Surrogate-model predictions

## monoclinic HfO2, Cr hopping between interstitial positions, q = 0
estimated DFT-HSE06 results
migration barrier: 2.59 eV

## wurtzite GaN [P6_3mc], defect pair of an interstitial C atom and a native Ga interstitial
ML-estimated DFT-HSE06 results
pair binding energy for C_{i}^1- + Ga_{i}^1+ -> (C_{i}-Ga_{i})^0 (isolated defects minus complex): 2.55 eV

## monoclinic O2Zr, defect pair of Hf on the Zr site and an interstitial Mn atom
estimated DFT-HSE06 results
remark: shallow levels aren't counted
transition level ε(2+/3+) measured from the VBM: 1.93 eV

## alpha-Al2O3, defect pair of Si on the O site and Y on the Al site
surrogate DFT-HSE06 results
remark: shallow levels aren't counted
transition level ε(1+/2+) measured from the VBM: 3.21 eV